| crystal | method | remark | estimated band gap energy by the Tauc method [eV] |
|---|---|---|---|
| amorphous Al77Mg20Te3 oxide | ML-r²SCAN with HSE06's shift | a learned potential made the glass; this method failed a lab check | 4.99 |
| amorphous aluminum silicon scandium oxynitride (Si/(Al+Si+Sc) = 0.3, Sc/(Al+Si+Sc) = 0.18, N/(N+O) = 0.5) | ML-r²SCAN with HSE06's shift | a learned potential made the glass; this method failed a lab check | 4.40 |
| a-Y0.7Zr0.3O1.65 | ML-r²SCAN with HSE06's shift | a learned potential made the glass; this method failed a lab check | 5.27 |
| amorphous Si40Mg37Ca23 oxide | ML-r²SCAN with HSE06's shift | a learned potential made the glass; this method failed a lab check | 5.84 |
| a-Hf0.63Ta0.37O2.19 | ML-r²SCAN with HSE06's shift | a learned potential made the glass; this method failed a lab check | 4.90 |
| a-Hf0.8Sr0.2O1.8 | ML-r²SCAN with HSE06's shift | a learned potential made the glass; this method failed a lab check | 5.55 |
| amorphous W76Ge24 oxynitride with 42% N | ML-r²SCAN with HSE06's shift | a learned potential made the glass; this method failed a lab check | 3.04 |
| a-In0.79W0.13Sn0.08O1.73 | ML-r²SCAN with HSE06's shift | a learned potential made the glass; this method failed a lab check | 2.89 |
| amorphous silicon aluminum zirconium boron oxynitride (Al/(Si+Al+Zr+B) = 0.35, Zr/(Si+Al+Zr+B) = 0.07, B/(Si+Al+Zr+B) = 0.04, N/(N+O) = 0.16) | ML-r²SCAN with HSE06's shift | a learned potential made the glass; this method failed a lab check | 4.93 |
| a-Ge0.1Sb0.21Te0.69 | ML-r²SCAN with HSE06's shift | a learned potential made the glass; this method failed a lab check | 0.55 |
| amorphous Si43In36La21 oxide | ML-r²SCAN with HSE06's shift | a learned potential made the glass; this method failed a lab check | 4.36 |
| amorphous Fe84Si16 oxide | ML-r²SCAN with HSE06's shift | a learned potential made the glass; this method failed a lab check | 3.98 |